Machine-learning estimates, not calculations

Q: What does ML-r²SCAN+rVV10 give for Pt$_2$Ge$_3$ (100) grown on Mo$_2$C (111)?
A: The work of separation is 3.67 J/m².

Task: estimate the ML-r²SCAN+rVV10 result for monoclinic MoO$_2$ (10$\bar{1}$) grown on Au$_2$O$_3$ (010) (remark: this method failed a lab check: work of separation).
Answer: work of separation 1.7 J/m²

Q: What does ML-r²SCAN+rVV10 give for CoSn (10$\bar{1}$0) grown on KDyS$_2$ (0001) (remark: this method failed a lab check: work of separation)?
A: The work of separation is 0.32 J/m².

Task: estimate the ML-r²SCAN+rVV10 result for R-3m Ba2NF(0001) on R-3m Ca2AsI(0001).
Answer: work of separation 0.26 J/m²

Q: What does ML-r²SCAN+rVV10 give for SrSi$_6$N$_8$ (100) grown on MgWO$_4$ (010)?
A: The work of separation is 1.91 J/m².

Q: What does ML-r²SCAN+rVV10 give for Hf$_3$Ge$_2$ (100) grown on LiPb (10$\bar{1}$1)?
A: The work of separation is 2.12 J/m².

Task: estimate the ML-r²SCAN+rVV10 result for LaSeF (10$\bar{1}$2) grown on SrAgP (10$\bar{1}$2).
Answer: work of separation 1.42 J/m²

Task: estimate the ML-r²SCAN+rVV10 result for a Sr (111)/BaO-ended BaZrO$_3$ (001) (cubic perovskite type) stack (remark: this method failed a lab check: a work of adhesion's change between two substrates).
Answer: work of separation 0.64 J/m²

Q: What does ML-r²SCAN+rVV10 give for HoTl (111) grown on LaPd$_3$ (111)?
A: The work of separation is 2.35 J/m².

Task: estimate the ML-r²SCAN+rVV10 result for Ni(001) on Ni2Si(100) (Co2Si structure) (remark: this method has passed no lab check, and failed one on pairs that react).
Answer: work of separation 4.35 J/m²

Q: What does ML-r²SCAN+rVV10 give for SrGa$_4$ (112) grown on NaCl (100) (remark: this method failed a lab check: work of separation)?
A: The work of separation is 0.31 J/m².

Task: estimate the ML-r²SCAN+rVV10 result for BaMoO$_3$ (100) grown on BaCu$_2$O$_2$ (001) (remark: this method failed a lab check: work of separation).
Answer: work of separation 2.53 J/m²

Task: estimate the ML-r²SCAN+rVV10 result for Tl$_2$O (0001) grown on Ba$_5$Nb$_4$O$_{15}$ (0001).
Answer: work of separation 0.46 J/m²

Task: estimate the ML-r²SCAN+rVV10 result for an Al (111)/Ga-ended Ti$_2$GaC (0001) (211 MAX type) stack (remark: this method has passed no lab check, and failed one on pairs that react).
Answer: work of separation 2.12 J/m²

Q: What does ML-r²SCAN+rVV10 give for V$_3$S (100) grown on SiC$_2$N$_4$ (100) (remark: this method failed a lab check: work of separation)?
A: The work of separation is 1.78 J/m².

Task: estimate the ML-r²SCAN+rVV10 result for IrO$_2$ (110) grown on YNiSb (100) (remark: this method failed a lab check: work of separation).
Answer: work of separation 2.98 J/m²